Estimated by a model fitted to DFT

At the estimated r2SCAN+rVV10 level, hexagonal HfB₂(0001) covered by face-centered cubic Pt(111) shows a work of separation per unit area of 6.3 J/m².
According to estimated r2SCAN+rVV10, P21/m TaSe3(10-1) on I41/amd WB(001) has a work of separation per unit area of 0.5 J/m².
According to estimated r2SCAN+rVV10, cubic TiC(100) covered by hexagonal Ho(101̄0) has a work of separation per unit area of 2.8 J/m².
According to estimated r2SCAN+rVV10, P4/mmm MnIr(110) on Fd-3m MgSc2S4(100) (remark: this method failed a lab check: work of separation) has a work of separation per unit area of 1.9 J/m².
At the estimated r2SCAN+rVV10 level, P-6m2 ZrTe(10-10) on P63/mmc Tl(10-10) shows a work of separation per unit area of 0.6 J/m².
According to estimated r2SCAN+rVV10, monoclinic Cu₆Sn₅(110) covered by tetragonal TiAl(001) has a work of separation per unit area of 3.8 J/m².
According to estimated r2SCAN+rVV10, cubic ZrO₂(110) covered by sillenite-type Bi₁₂SiO₂₀(110) has a work of separation per unit area of 1.6 J/m².
According to estimated r2SCAN+rVV10, Pm-3m TiTc(110) on I4/mmm TiAl3(112) has a work of separation per unit area of 4.4 J/m².
At the estimated r2SCAN+rVV10 level, rhombohedral SrCN₂(011̄2) covered by delafossite PtCoO₂(011̄2) (remark: this method failed a lab check: work of separation) shows a work of separation per unit area of 0.8 J/m².
According to estimated r2SCAN+rVV10, I4/m Ta4N5(001) on Pm-3n V3Sn(100) has a work of separation per unit area of 3.3 J/m².
According to estimated r2SCAN+rVV10, cubic Laves phase NdPt₂(100) covered by A15 Nb₃Te(111) has a work of separation per unit area of 3.6 J/m².
At the estimated r2SCAN+rVV10 level, tetragonal VNi₃(101) covered by rutile-type RuO₂(100) shows a work of separation per unit area of 5.2 J/m².
At the estimated r2SCAN+rVV10 level, Pnma Cr3C2(101) on Im-3m W(110) shows a work of separation per unit area of 5.6 J/m².
At the estimated r2SCAN+rVV10 level, hexagonal MoSe₂(0001) covered by D019 Ti₃Al(101̄0) (remark: this method failed a lab check: work of separation) shows a work of separation per unit area of 1.6 J/m².
According to estimated r2SCAN+rVV10, cubic CaF₂(110) covered by cubic BaO(100) has a work of separation per unit area of 0.5 J/m².
At the estimated r2SCAN+rVV10 level, orthorhombic Nb₃B₄(001) covered by NaCl-type TbTe(100) shows a work of separation per unit area of 2 J/m².